Please note that all values here are machine-learned estimates of the indicated method's results, not actual calculations or measurements. Some random noise has been added.

Note on a P substitutional on Te adjacent to a Hf interstitial defect in CdTe (cadmium telluride): binding energy (positive if they attract) (between neutral defects) with ML-estimated HSE is 2.6 eV.
Note on Ir(111) on TiN(110) (rock salt structure) with 6.3 Cr atoms per square nanometre trapped beneath the film (remark: not checked against measurements): relaxed work of separation (cost per unit area of detaching the film, with the impurity on the more favourable face) with ML-estimated r²SCAN is 4.99 J/m2.
As for one Bi atom in place of a host Si atom at the Ni3Si/SiGe(100) interface (remark: an idealized interface), the minimum segregation energy (interface minus semiconductor interior, at the most favourable site) with ML-estimated r²SCAN comes out at about -0.8 eV.
This section concerns the Mn<sub>i</sub>-Zr<sub>i</sub> associate in corundum (aluminium oxide), whose complex binding energy (neutral pair from neutral constituents, energy released on pairing) in ML-estimated HSE is 0.2 eV.
Property: association energy for neutral pair from neutral constituents (positive if bound); system: a nearest-neighbor F_Ge–Cl_Ge pair in diamond-cubic germanium (Fd-3m); ML-estimated HSE value: about 2.08 eV.
Note on an interface between a-Zr0.9Al0.1O1.95 and Si(100) containing the As_Si substitutional defect (remark: an idealized interface; a learned potential made the glass): interfacial segregation energy with ML-estimated r²SCAN is -0.74 eV.
For reference, the ML-estimated r²SCAN work of separation for an interface holding 6.7e14 Si atoms per square centimetre between Fe(110) and HfC(001) (rock salt structure) (remark: not checked against measurements) is 2.8 J/m2.
The table lists the ML-estimated HSE binding energy of the complex for neutral pair from neutral constituents (isolated defects minus complex) for Cu on Si's site next to Sn on Ge's site in zinc-blende SiGe (F-43m, an ordered alloy) as 0.1 eV.
The ML-estimated HSE result for the pair binding energy for neutral pair from neutral constituents (energy cost of separating the pair) of the Li$_{i}$–Fe$_{Ga}$ center in zinc blende GaSb (F-43m) is 0.7 eV.
The binding energy (positive if they attract) (between neutral defects) obtained with ML-estimated HSE for a pair made of an interstitial Ru atom and an interstitial Ta atom in tungstenite (WS2) (P63/mmc) is about 1.0 eV.
In ML-estimated HSE, the complex binding energy for neutral defects (positive = bound) associated with a Mn–S defect pair (Mn_i–S_i) in zinc-blende SiGe (ordered alloy) is 0.91 eV.
The table lists the ML-estimated r²SCAN relaxed interfacial work of separation for an interface holding 0.43 ML of Cl between Ni(111) and Hf-terminated SrHfO3(101) (orthorhombic perovskite structure) (remark: not checked against measurements) as 0.3 J/m2.
When the N_i defect sitting between the a-Ti0.8Zr0.2O2 film and the Ge(100) surface (remark: an idealized interface; a learned potential made the glass) is treated with ML-estimated r²SCAN, the interfacial segregation energy (energy at the preferred interface site, taking the semiconductor interior as zero) is about -2.3 eV.
